Within ML-r2SCAN, La2Pd6ZnGa (C2/m) is found to have an interband contribution to ε2 at 5 eV of 5.94.
Within ML-r2SCAN, Ca4CuMo3 (R-3, #148) is found to have an interband contribution to ε2 at 5 eV of 4.07.